Surrogate-model predictions

* Tm (10-11) [P63/mmc]/Mg (10-10) [P63/mmc]: ML-estimated r2SCAN+rVV10 ideal work of separation 1.89 J/m²
* SrWO4 (001) [I41/a]/MgS (100) [Fm-3m]: ML-estimated r2SCAN+rVV10 ideal work of separation 0.99 J/m²
* CoAl (110) on litharge-type SnO (001): ML-estimated r2SCAN+rVV10 (remark: this method failed a lab check: a work of adhesion's change between two substrates) ideal work of separation 1.41 J/m²
* Mo3Ge (100) [Pm-3n]/BiOCl (001) [P4/nmm]: ML-estimated r2SCAN+rVV10 (remark: this method failed a lab check: work of separation) ideal work of separation 0.82 J/m²
* Ta2C (01-11) [P-3m1]/Cu3NbS4 (110) [P-43m]: ML-estimated r2SCAN+rVV10 (remark: this method failed a lab check: work of separation) ideal work of separation 1.85 J/m²
* C (0001) [P63/mmc]/Th (111) [Fm-3m]: ML-estimated r2SCAN+rVV10 ideal work of separation 0.82 J/m²
* Tl(0001) on La2SiO5(100) (X1 oxyorthosilicate structure): ML-estimated r2SCAN+rVV10 (remark: this method failed a lab check: a work of adhesion's change between two substrates) ideal work of separation 0.59 J/m²
* P4/nmm PrOI(001) on Fm-3m Rb2O(111): ML-estimated r2SCAN+rVV10 ideal work of separation 0.2 J/m²
* Fm-3m YP(100) on Pm-3m Ti3InN(100): ML-estimated r2SCAN+rVV10 ideal work of separation 2.81 J/m²
* CoSi2 (110) [Fm-3m]/IrGe4 (10-11) [P3121]: ML-estimated r2SCAN+rVV10 ideal work of separation 2.23 J/m²
* BaNb4O6 (001) [P4/mmm]/Ir3Ge7 (100) [Im-3m]: ML-estimated r2SCAN+rVV10 ideal work of separation 1.26 J/m²
* Zr3Te (100) [I-4]/ScGe2 (010) [Cmcm]: ML-estimated r2SCAN+rVV10 ideal work of separation 2.86 J/m²
* CoAl(110) on B-ended MgB2(0001) (aluminium diboride structure): ML-estimated r2SCAN+rVV10 (remark: this method has passed no lab check, and failed one on pairs that react) ideal work of separation 4.77 J/m²
* ScRh3 (100) [Pm-3m]/Mo3Ge (100) [Pm-3n]: ML-estimated r2SCAN+rVV10 ideal work of separation 5.31 J/m²
* TbHg (110) [Pm-3m]/RbO (001) [Immm]: ML-estimated r2SCAN+rVV10 (remark: this method failed a lab check: work of separation) ideal work of separation 0.4 J/m²
* Fd-3m SrPd2(100) on Fm-3m Na2S(111): ML-estimated r2SCAN+rVV10 (remark: this method failed a lab check: work of separation) ideal work of separation 0.85 J/m²